Machine-learning estimates, not calculations

1. sodium(110) deposited on Al-ended Nb2AlC(0001) (211 MAX type): ML-estimated r2SCAN+rVV10 (remark: this method has passed no lab check, and failed one on pairs that react) work of separation 1.15 J/m²
2. ruthenium aluminide (110) on top of lithium phosphide (0001): ML-estimated r2SCAN+rVV10 (remark: this method failed a lab check: work of separation) work of separation 1.45 J/m²
3. VNi3(001) on top of CsCuO(100): ML-estimated r2SCAN+rVV10 (remark: this method failed a lab check: work of separation) work of separation 1.95 J/m²
4. Ag(001) on Nb2C(01−12) (anti-CdI2 structure): ML-estimated r2SCAN+rVV10 (remark: this method has passed no lab check, and failed one on pairs that react) work of separation 2.34 J/m²
5. nickel germanide (101) on top of Sr4As2O(110): ML-estimated r2SCAN+rVV10 (remark: this method failed a lab check: work of separation) work of separation 1.18 J/m²
6. cobalt monoboride (001) on top of strontium titanate (110): ML-estimated r2SCAN+rVV10 (remark: this method failed a lab check: work of separation) work of separation 1.6 J/m²
7. palladium tetrafluoride (010) on top of hexagonal gallium nitride (10-10): ML-estimated r2SCAN+rVV10 work of separation 2.47 J/m²
8. niobium diselenide (0001) on top of LaNi2(110): ML-estimated r2SCAN+rVV10 work of separation 2.08 J/m²